Compound & Symmetry & Method & DOS at the Fermi level [per eV per atom] \\
\hline
Y$_5$NbN$_6$ & C2/m, #12 & ML-r2SCAN & 0.224 \\